ML estimates (not first-principles results):

Crystal; Symmetry; Method; Onset of direct absorption at 1 per μm [eV]
K5ReO6; C2/m; ML-r2SCAN shifted to the HSE06 gap; 4.0
Fe2 K1 Mo4 O16 Rb1; P-3m1; ML-r2SCAN+U shifted to the HSE06 gap; 4.0
F6 Ho1 Li1 Rb2; I4/m; ML-r2SCAN shifted to the HSE06 gap; 9.4
I1 O6 Ra2 Rb1; R-3; ML-r2SCAN shifted to the HSE06 gap; 5.4
In1 Li1 O4 Si1; Pna2₁; ML-r2SCAN shifted to the HSE06 gap; 5.5
FeInIrS5; C2/m; ML-r2SCAN+rVV10 shifted to the HSE06 gap; 1.6
K3 Li1 O8 W2; P-3m1; ML-r2SCAN shifted to the HSE06 gap; 6.7
Ca2 Mg2 O1 S3; P-1; ML-r2SCAN+rVV10 shifted to the HSE06 gap; 4.5
Ag1 F6 Ni1 Sb1; P-31c; ML-r2SCAN shifted to the HSE06 gap; 4.3
KNa3Cl4; Cmmm; ML-r2SCAN+rVV10 shifted to the HSE06 gap; 6.5
Ge1 O4 Pt1; C2/m; ML-r2SCAN+rVV10 shifted to the HSE06 gap; 4.1
Fr2AgAsS4; I-4; ML-r2SCAN shifted to the HSE06 gap; 2.7
Pt3Mn2Ge4O14; P3; ML-r2SCAN+U shifted to the HSE06 gap; 2.5
SrNaScS3; C2/c; ML-r2SCAN shifted to the HSE06 gap; 3.3
H4 P2 Sr3; C2/m; ML-r2SCAN+rVV10 shifted to the HSE06 gap; 2.4
Cd1 F3 H1 K2; P-1; ML-r2SCAN shifted to the HSE06 gap; 5.6
Ca3 O6 Rb1 Sb1; R-3c; ML-r2SCAN shifted to the HSE06 gap; 5.3
Np1 O6 Sb1 Sr2; P2₁/c; ML-r2SCAN shifted to the HSE06 gap; 2.3
Ge3 Na1 P3; Pmc2₁; ML-r2SCAN+rVV10 shifted to the HSE06 gap; 2.2
Be1 Ga2 Ge1 N4; P6₃/mmc; ML-r2SCAN shifted to the HSE06 gap; 3.3
Mg3Ca2P3; C2; ML-r2SCAN+rVV10 shifted to the HSE06 gap; 1.5
Ho1 O8 Ti2 Tl2 V1; P2₁/m; ML-r2SCAN+rVV10 shifted to the HSE06 gap; 2.6
Cr1 H6 K1 Rb2; Fm-3m; ML-r2SCAN shifted to the HSE06 gap; 5.2
Cr1 F6 K1 Sc1; Imma; ML-r2SCAN+U shifted to the HSE06 gap; 4.0